Machine-learning estimates, not calculations

Calculations on Cmce KO(111) on Fm-3m CaF2(111) with estimated r2SCAN+rVV10 yield a work of separation W_sep of 0.3 J/m².
With estimated r2SCAN+rVV10, we obtain for the cubic LaSn3(100)/orthorhombic Ni2Si(001) interface a work of separation W_sep of 2.5 J/m².
With estimated r2SCAN+rVV10, we obtain for the tetragonal TiAl(101)/hexagonal ScB2(0001) interface a work of separation W_sep of 5.6 J/m².
Calculations on the cubic TbHg(111)/hexagonal YCu5(11-21) interface with estimated r2SCAN+rVV10 yield a work of separation W_sep of 2.6 J/m².
Calculations on the orthorhombic HfTe5(021)/rhombohedral InF3(01-12) interface with estimated r2SCAN+rVV10 (remark: this method failed a lab check: work of separation) yield a work of separation W_sep of 0.4 J/m².
With estimated r2SCAN+rVV10, we obtain for Ti(0001) on YVO4(110) (remark: this method failed a lab check: a work of adhesion's change between two substrates) a work of separation W_sep of 2.4 J/m².
With estimated r2SCAN+rVV10, we obtain for the orthorhombic TiSi(110)/cubic Ta3Al2C(100) interface a work of separation W_sep of 3.5 J/m².
Calculations on Pnma MoGe2(101) on I4/mmm Pr2O2Te(101) with estimated r2SCAN+rVV10 (remark: this method failed a lab check: work of separation) yield a work of separation W_sep of 1.1 J/m².
With estimated r2SCAN+rVV10, we obtain for Im-3m Fe(100) on Fm-3m KH(100) (remark: this method failed a lab check: work of separation) a work of separation W_sep of 0.7 J/m².
With estimated r2SCAN+rVV10, we obtain for the zircon-type HfSiO4(101)/tetragonal ScVO4(101) interface a work of separation W_sep of 2.8 J/m².
Calculations on the rhombohedral Y2C(0001)/tetragonal Pd4S(110) interface with estimated r2SCAN+rVV10 yield a work of separation W_sep of 3.7 J/m².
Calculations on P213 RhSi(110) on P63/mcm Zr5Ge3(10-10) with estimated r2SCAN+rVV10 yield a work of separation W_sep of 3.7 J/m².
Calculations on Pa-3 FeS2(100) on Cmcm InPO4(011) with estimated r2SCAN+rVV10 yield a work of separation W_sep of 0.9 J/m².
Calculations on Aem2 Bi2TeO5(100) on Fm-3m NaCl(100) with estimated r2SCAN+rVV10 yield a work of separation W_sep of 0.4 J/m².
Calculations on the defect chalcopyrite ZnIn2Se4(100)/cubic SrTiO3(100) interface with estimated r2SCAN+rVV10 yield a work of separation W_sep of 0.3 J/m².
With estimated r2SCAN+rVV10, we obtain for the monoclinic NbTe2(10-1)/rhombohedral SrSn2As2(0001) interface a work of separation W_sep of 0.3 J/m².
With estimated r2SCAN+rVV10, we obtain for the tetragonal CoSn2(101)/orthorhombic CrB(111) interface a work of separation W_sep of 2.3 J/m².
Calculations on CoAl(110) on Ti2N(111) with estimated r2SCAN+rVV10 (remark: this method has passed no lab check, and failed one on pairs that react) yield a work of separation W_sep of 3.1 J/m².
With estimated r2SCAN+rVV10, we obtain for the hexagonal Pt2Ge(10-10)/t-HfO2(100) interface (remark: this method failed a lab check: work of separation) a work of separation W_sep of 1.2 J/m².
Calculations on the hexagonal HfB2(10-11)/hexagonal TaB2(10-11) interface with estimated r2SCAN+rVV10 yield a work of separation W_sep of 5.5 J/m².
Calculations on the TaN(10-10) [P-6m2]/cubic LaTe(100) interface with estimated r2SCAN+rVV10 yield a work of separation W_sep of 1.8 J/m².
Calculations on the β-MoTe2(001)/tetragonal TiAl(101) interface with estimated r2SCAN+rVV10 yield a work of separation W_sep of 1.1 J/m².
With estimated r2SCAN+rVV10, we obtain for the rhombohedral KYS2(10-14)/cubic CsAu(110) interface a work of separation W_sep of 0.5 J/m².
Calculations on the hexagonal Mg(10-10)/cubic Laves phase ZrW2(111) interface with estimated r2SCAN+rVV10 yield a work of separation W_sep of 3.5 J/m².